Estimates for ideal, clean interfaces

Compound; Theory; Ideal work of separation (W_sep) [J/m²]
P4/mbm RbAlF4(001) on R-3m Ge4As2Te7(0001); ML-r2SCAN+rVV10; 0.16